Surrogate-model predictions (not first-principles results).

Crystal	Method	Remark	Energy of formation [eV atom⁻¹]
amorphous Ti69N19Zn12	ML-r²SCAN	a learned potential made the glass	-0.65
amorphous As40S28Se32	ML-r2SCAN+rVV10	a learned potential made the glass	-0.04
Ta<sub>0.65</sub>Te<sub>0.35</sub> glass	ML-r²SCAN	a learned potential made the glass	-0.07
silicon phosphorus oxynitride glass (Si<sub>0.7</sub>P<sub>0.3</sub>O<sub>0.759</sub>N<sub>0.927</sub>)	ML-r2SCAN+rVV10	a learned potential made the glass	-1.67
indium silicon oxynitride glass (In<sub>0.93</sub>Si<sub>0.07</sub>O<sub>1.194</sub>N<sub>0.227</sub>)	ML-r2SCAN+rVV10	a learned potential made the glass	-1.65
amorphous Ge25Se53Nb22	ML-r2SCAN+rVV10	a learned potential made the glass	-0.43
amorphous Al54Si29Fe17 oxide	ML-r2SCAN+rVV10	a learned potential made the glass	-2.96
amorphous Bi26Se74	ML-r2SCAN+rVV10	a learned potential made the glass	-0.11
Mg<sub>0.7</sub>Ti<sub>0.1</sub>B<sub>0.1</sub>Al<sub>0.1</sub>O<sub>x</sub> glass	ML-r2SCAN+rVV10	a learned potential made the glass	-2.96
In<sub>0.47</sub>Zn<sub>0.28</sub>Ga<sub>0.15</sub>Ge<sub>0.1</sub>O<sub>x</sub> glass	ML-r2SCAN+rVV10	a learned potential made the glass	-1.76
Hf<sub>0.75</sub>Y<sub>0.21</sub>Ti<sub>0.04</sub>O<sub>x</sub> glass	ML-r2SCAN+rVV10	a learned potential made the glass	-3.77
silicon zinc zirconium oxynitride glass (Si<sub>0.43</sub>Zn<sub>0.29</sub>Zr<sub>0.28</sub>O<sub>1.181</sub>N<sub>0.353</sub>)	ML-r2SCAN+rVV10	a learned potential made the glass	-2.43
amorphous Ge40As23Se37	ML-r2SCAN+rVV10	a learned potential made the glass	-0.05
SiBH glass (atomic ratio Si:B:H = 47:29:24, density 3.372 g/cm³)	ML-r2SCAN+rVV10	a learned potential made the glass	0.33
SiBH glass (atomic ratio Si:B:H = 54:9:37, density 2.088 g/cm³)	ML-r2SCAN+rVV10	a learned potential made the glass	0.21
amorphous Ti25Ga66Te9	ML-r2SCAN+rVV10	a learned potential made the glass	-0.20